crystal & space group & case & method & remark & result \\
\hline
Cl$_{6}$Cs$_{2}$TlY & P2$_{1}$/c & - & ML-r2SCAN+rVV10 & - & hole mass 1.28 m_e \\
Sc4Fe7Ni2O17 & P-1 & (1-10) surface, from the bulk band edges & ML-HSE06 & - & ionization energy 5.08 eV \\
a-Si$_{21.6}$Y$_{11.6}$Mg$_{8.3}$O$_{37.4}$N$_{21}$ & - & - & an ML model of a learned potential & - & density 3.62 g/cm³ \\
amorphous Ta/Al-doped HfO$_{2}$ (12 cation % Ta and 7 cation % Al) & - & - & ML-r2SCAN+rVV10 & a learned potential made the glass & density 9.02 g/cm³ \\
Sr2FeN2 & C2/m & (001) surface, from the bulk band edges & ML-HSE06 & - & ionization energy 2.62 eV \\
amorphous Al$_{0.8}$Si$_{0.2}$O$_{1.6}$/Ge$_{7}$Sn insulator-semiconductor interface & - & - & ML-r2SCAN with hybrid band edges & a learned potential made the glass; this method failed a lab check & electron barrier 3.51 eV \\
amorphous Al60Si25Sc15 oxynitride with 43% N & - & - & ML-r2SCAN+rVV10 & a learned potential made the glass & density 3.16 g/cm³ \\
Cs$_{2}$Ge$_{3}$O$_{9}$Pt & P6$_{3}$/m & 300 K & ML-r2SCAN & - & isotopically pure lattice thermal conductivity 2.32 W/(m K) \\
SrSeO$_{3}$ (strontium selenite) & Pnma & - & ML-r2SCAN & - & electronic permittivity 3.25 \\
C10H21NO3 & P21 & - & an ML model of an optimally tuned hybrid with spin-orbit coupling & - & predicted band gap 9.26 eV \\
La$_{2}$O$_{3}$(0001) (P$\bar{3}$m1) covered by Ge(110) (Fd$\bar{3}$m) & - & - & ML-r2SCAN+rVV10 with HSE06 band edges & - & valence offset (film less substrate) 3.21 eV \\
Cu$_{5}$Ir$_{6}$Mg$_{2}$Ni$_{5}$Rh$_{6}$ & R3m & - & ML-r2SCAN & - & plasma frequency 3.67 eV \\